Predictions of a model fitted to DFT

Task: estimate the ML-r2SCAN meta-GGA result for K2Li2S4Zr in C222.
Answer: band gap E_g neglecting spin-orbit coupling (r2SCAN) 3.09 eV

Q: What does ML-HSE06 hybrid DFT give for C5H6OSe in P21/c?
A: The estimated direct gap E_g^dir is 3.95 eV.

Q: What does ML-r2SCAN shifted to the HSE06 gap give for Au2BaO4 in I41/a?
A: The direct absorption onset at α = 10 μm⁻¹ is 3.56 eV.

Task: estimate the ML-r2SCAN meta-GGA result for ordered SrGe0.5Sn1.5 in Cm.
Answer: DOS at the Fermi level (SOC included) 0.260 per eV per atom

Q: What does ML-r2SCAN + spin-orbit coupling give for AgB8Na3O24Ta4 in P31m?
A: The r2SCAN band gap with spin-orbit coupling is 3.19 eV.

Task: estimate the ML-r2SCAN+rVV10 result for WO4 in Ama2.
Answer: estimated direct gap E_g^dir 2.10 eV

Q: What does ML-r2SCAN meta-GGA give for F2Mg3Sn in Cmcm?
A: The Fröhlich α (holes) is 1.46.

Q: What does ML-r2SCAN meta-GGA give for Ag4Ga5In2 in Immm?
A: The speed of longitudinal sound waves is 3.38 km/s.

Q: What does ML-r2SCAN meta-GGA give for Al2Si2Th5 in Cmce?
A: The real dielectric function ε_1(633 nm) is -5.1.

Task: estimate the ML-r2SCAN+rVV10 result for AsF7Pb in P-31m.
Answer: hole density-of-states effective mass 2.41 m_e

Task: estimate the ML-r2SCAN+rVV10 result for a-Ge13As6Te11S70 (remark: a learned potential made the glass).
Answer: average coordination number Z 2.3

Q: What does ML-r2SCAN+rVV10 give for Au(AsF6)2 in P-1 (at 300 K)?
A: The median group velocity of heat-carrying phonons is 1.52 km/s.